Machine-learning estimates, not calculations

HfO2 in P21/c, interstitial Pd diffusion, monoclinic, charge +2; ML-predicted r2SCAN; migration enthalpy: 3.66 eV
anatase TiO2, interstitial Fe in charge state 0; surrogate r2SCAN; migration barrier: 0.79 eV